{"formula": "a-La₀.₉Zn₀.₁O₁.₄₅/GaN gate stack", "xc": "ML-r²SCAN with hybrid band edges", "remark": "a learned potential made the glass; this method failed a lab check", "conduction band offset (La₀.₉Zn₀.₁O₁.₄₅ relative to GaN) [eV]": 1.59}
{"formula": "a-Tm₀.₅Be₀.₅O₀.₉₁Ba₀.₂₃/4H-SiC gate stack", "xc": "ML-r²SCAN with hybrid band edges", "remark": "a learned potential made the glass; this method failed a lab check; 4f levels left out", "conduction band offset (Tm₀.₅Be₀.₅O₀.₉₁Ba₀.₂₃ relative to 4H-SiC) [eV]": 0.23}
{"formula": "a-Tb₀.₉Nb₀.₁O₁.₃₇N₀.₁₅/GaN gate stack", "xc": "ML-r²SCAN with hybrid band edges", "remark": "a learned potential made the glass; this method failed a lab check; 4f levels left out", "conduction band offset (Tb₀.₉Nb₀.₁O₁.₃₇N₀.₁₅ relative to GaN) [eV]": 1.28}
{"formula": "a-Al₀.₇Ge₀.₃O₁.₆₅/1L-WS₂ gate stack", "xc": "ML-r²SCAN with hybrid band edges", "remark": "a learned potential made the glass; this method failed a lab check", "conduction band offset (Al₀.₇Ge₀.₃O₁.₆₅ relative to WS₂) [eV]": 1.03}
{"formula": "a-Lu₀.₇Si₀.₃O₁.₆₅/SiGe₃ gate stack", "xc": "ML-r²SCAN with hybrid band edges", "remark": "a learned potential made the glass; this method failed a lab check", "conduction band offset (Lu₀.₇Si₀.₃O₁.₆₅ relative to SiGe₃) [eV]": 2.83}
{"formula": "amorphous Hf0.8Sm0.2O1.9 on monolayer WSe2", "xc": "ML-r²SCAN with hybrid band edges", "remark": "a learned potential made the glass; this method failed a lab check; 4f levels left out", "conduction band offset (Hf₀.₈Sm₀.₂O₁.₉ relative to WSe₂) [eV]": 1.86}
{"formula": "amorphous Nd2O3 on 4H-SiC", "xc": "ML-r²SCAN with hybrid band edges", "remark": "a learned potential made the glass; this method failed a lab check; 4f levels left out", "conduction band offset (Nd₂O₃ relative to 4H-SiC) [eV]": -0.34}
{"formula": "a-Nb₀.₆Zr₀.₄O₂.₃/SiGe gate stack", "xc": "ML-r²SCAN with hybrid band edges", "remark": "a learned potential made the glass; this method failed a lab check", "conduction band offset (Nb₀.₆Zr₀.₄O₂.₃ relative to SiGe) [eV]": 0.70}